Estimated by a model fitted to DFT

diamond-cubic carbon, diffusion of carbon-site iodine via carbon vacancies, charge state -1; ML-predicted DFT-r2SCAN; migration barrier: 9.76 eV
tetragonal zirconium oxide, sulfur interstitial migration, charge state +2; estimated DFT-HSE06; migration barrier: 1.47 eV
4H-carborundum, molybdenum interstitial migration, charge state +3; ML-predicted DFT-HSE06; migration barrier: 3.09 eV
diamond-cubic germanium, molybdenum interstitial migration, charge state +2; ML-estimated DFT-r2SCAN; migration barrier: 1.05 eV
GaP (F-43m), Br migration by the vacancy mechanism, zinc-blende, on P's site, paired with a vacancy of P, charge +3; surrogate DFT-HSE06; migration barrier: 2.65 eV
In2O3 (Ia-3), Al migration by the interstitial mechanism, bixbyite, charge +1; ML-predicted DFT-HSE06; migration barrier: 1.36 eV
orthorhombic yttrium(III) fluoride, calcium interstitial migration, charge state +2; ML-DFT-r2SCAN; migration barrier: 1.59 eV
tetragonal tin(II) oxide, nitrogen interstitial migration, charge state -3; surrogate DFT-r2SCAN; migration barrier: 1.32 eV